| compound | theory | remark | hole barrier from the first layer into the second [eV] |
|---|---|---|---|
| CdS0.8125Se0.1875/Al0.25Ga0.75P0.25Sb0.75 on Ge(110) | ML-HSE06 + SOC | this method failed a lab check | -1.84 |
| junction between GaAs1−xSbx (x = 0.25) and Al0.3125Ga0.6875As0.9375Sb0.0625, pseudomorphic on AlP0.375Sb0.625(110) | ML-HSE06 + SOC | this method failed a lab check | 0.27 |
| junction between AlAs1−xSbx (x = 0.8125) and In0.0625Al0.625Ga0.3125As0.875Sb0.125, pseudomorphic on GaSb(001) | ML-HSE06 + SOC | this method failed a lab check | 0.01 |
| GaAs0.9375Sb0.0625/Al0.6875Ga0.3125As0.625Sb0.375 on GaAs(110) | ML-HSE06 + SOC | this method failed a lab check | -0.15 |
| junction between InxGa1−xP (x = 0.0625) and gallium phosphide, pseudomorphic on GaAs(001) | ML-HSE06 + SOC | this method failed a lab check | -0.02 |
| junction between HgxZn1−xSe (x = 0.25) and InAs1−xPx (x = 0.4375), pseudomorphic on InP(001) | ML-HSE06 + SOC | this method failed a lab check | -0.44 |
| junction between Hg0.6875Zn0.25Cd0.0625Te and CdSe1−xTex (x = 0.4375), pseudomorphic on InSb(110) | ML-HSE06 + SOC | this method failed a lab check | 0.53 |
| junction between In0.25Ga0.75As0.0625Sb0.9375 and CdSe1−xTex (x = 0.25), pseudomorphic on InAs(110) | ML-HSE06 + SOC | this method failed a lab check | 1.18 |